Surrogate-model predictions

## Cmcm Y3Ge4(001) on Cmcm Pd3Te2(110)
ML-predicted r²SCAN+rVV10 results
ideal work of separation (W_sep): 2.15 J/m2

## WN(10-12) [P-6m2]/YPd₃(111) [Pm-3m] interface
ML-predicted r²SCAN+rVV10 results
ideal work of separation (W_sep): 3.47 J/m2

## CuCl(111)A [F-43m]/ZnS(0001)A [P6₃mc] [4H polytype] interface
ML-predicted r²SCAN+rVV10 results
ideal work of separation (W_sep): 1.3 J/m2

## SrSnO₃(010) [Pnma]/LaCuOS(102) [P4/nmm] interface
ML-predicted r²SCAN+rVV10 results
ideal work of separation (W_sep): 1.47 J/m2

## Ti(10-11) [P6₃/mmc]/CaCN₂(01-12) [R-3m] interface
ML-predicted r²SCAN+rVV10 results
remark: this method failed a lab check: work of separation
ideal work of separation (W_sep): 1.39 J/m2

## PtF₄(100) [Fdd2]/SnNb₂O₆(100) [C2/c] interface
ML-predicted r²SCAN+rVV10 results
ideal work of separation (W_sep): 1.3 J/m2

## GeTe(110) [Fm-3m]/NdScO₃(001) [Pnma] interface
ML-predicted r²SCAN+rVV10 results
ideal work of separation (W_sep): 1.02 J/m2

## I41/amd BaCu2O2(001) on P4/nmm BaHfN2(001)
ML-predicted r²SCAN+rVV10 results
ideal work of separation (W_sep): 1.88 J/m2

## BaAg₅(10-10) [P6/mmm]/SrZn₂P₂(0001) [P-3m1] interface
ML-predicted r²SCAN+rVV10 results
remark: this method failed a lab check: work of separation
ideal work of separation (W_sep): 1.09 J/m2

## I4/mmm TiGa3(112) on P-3m1 Ta2C(10-10)
ML-predicted r²SCAN+rVV10 results
ideal work of separation (W_sep): 4.3 J/m2

## Fm-3m Pt(100) on Cmc21 Bi2SiO5(100)
ML-predicted r²SCAN+rVV10 results
remark: this method failed a lab check: work of separation
ideal work of separation (W_sep): 1.91 J/m2

## LiZnP(110) [F-43m]/BaCu₂O₂(100) [I4₁/amd] interface
ML-predicted r²SCAN+rVV10 results
ideal work of separation (W_sep): 1 J/m2

## RbErO₂(0001) [R-3m]/MgV₂O₆(001) [C2/m] interface
ML-predicted r²SCAN+rVV10 results
ideal work of separation (W_sep): 0.31 J/m2

## Co₂MnSi(211) [Fm-3m]/Si(100) [Fd-3m] interface
ML-predicted r²SCAN+rVV10 results
remark: this method failed a lab check: work of separation
ideal work of separation (W_sep): 3.59 J/m2

## GaAsO₄(01-12) [P3₁21]/BeS(110) [F-43m] interface
ML-predicted r²SCAN+rVV10 results
ideal work of separation (W_sep): 1.26 J/m2

## LaPd₃(111) [Pm-3m]/K₂O(111) [Fm-3m] interface
ML-predicted r²SCAN+rVV10 results
remark: this method failed a lab check: work of separation
ideal work of separation (W_sep): 0.94 J/m2